Machine-learning estimates, not calculations

{"formula": "α-quartz SiO2", "case": "Ba-on-Si substitution directly beside Sn on the Si sublattice", "xc": "estimated HSE06", "binding energy (positive if they attract) (Ba_Si(-2) + Sn_Si(0) → Ba_Si–Sn_Si(-2)) [eV]": 0.13}
{"formula": "monoclinic HfO2", "case": "Li_i defect directly beside a single F atom replacing O", "xc": "estimated HSE06", "pair binding energy at total charge -2 [eV]": 0.57}